These calculated values have been blurred a little, so none is exact.

Checked the approximate r2SCAN+rVV10 with HSE06 band edges CBM of the film relative to the substrate for a ReO3-type ScF3(100)/cubic Co3O4(100) junction and got 3.01 eV.
For a monoclinic Cu2SnS3(010)/cubic pyrochlore Ca2Nb2O7(110) junction, the W_sep expected from approximate r2SCAN+rVV10 is 1.25 J/m2.
The approximate dielectric-dependent hybrid + spin-orbit coupling prediction for the VBM of the first layer relative to the second layer of the β-Al0.75In0.5Ga0.75O3/β-(AlxGa1−x)2O3 (x = 0.125) interface (substrate: β-Ga2O3(−201)) (remark: this method failed a lab check: barrier for holes) is about 0.4 eV.
In the approximate HSE06 description of the P-on-As substitutional defect at the interface of In0.25Ga0.75As on (001)-oriented GaAs (1.56·10¹⁴ at./cm²), the change in band lineup (In0.25Ga0.75As minus GaAs) is about 0.0 eV.
Result for an α-Bi2Ti4O11(100)/trigonal CaMg2As2(0001) junction, approximate r2SCAN+rVV10 with HSE06 band edges level, CBM of the film relative to the substrate: -0.7 eV.
According to approximate r2SCAN, the upper limit on E_mig for 3D diffusion for diffusion of interstitial copper in zircon-type HfSiO4 (#141, charge state +1) equals 2.43 eV.
The approximate HSE06 prediction for the migration energy for two-dimensional diffusion in the (0 0 1) plane of diffusion of interstitial manganese in corundum Al2O3 (#167, charge state +1) (remark: At the highest saddle the closed shell isn't the lowest electronic state; If the spin changes on the way, to 4 unpaired electrons, the barrier in r2SCAN could be as low as 2.69 eV; If the spin changes on the way, to 4 unpaired electrons, the barrier in HSE06 could be as low as 2.47 eV; If the spin changes on the way, to 2 unpaired electrons, the barrier in r2SCAN in the smaller cell could be as low as 3.43 eV) is about 4.28 eV.
[approximate r2SCAN] The metastable (+/0) charge transition level above the VBM for a pair made of tellurium replacing arsenic and a missing arsenic atom in CuAu-I ordered In0.5Ga0.5As (#115, ordered alloy phase) is 0.37 eV.
For a pair made of sulfur replacing nitrogen and a nitrogen self-interstitial in wurtzite AlN (#186), the approximate HSE06 association energy for neutral defects (positive means attraction) is about 3.2 eV.
The predicted E_rel (N site, GaN interior, main interface site = 0) for Bi in place of N at the interface of In0.25Ga0.75N on GaN(0001) (2.85×10¹⁴ per cm²), using approximate HSE06, is 0.66 eV.
Applied to a pair made of substitutional gallium and substitutional tin in diamond-cubic Ge, approximate HSE06 gives the association energy for neutral defects (positive means attraction) as about -0.54 eV.
Method: approximate r2SCAN; property: VBM of InAs relative to GaSb; structure: the interface of InAs grown on (001) GaSb; value: about -0.44 eV.
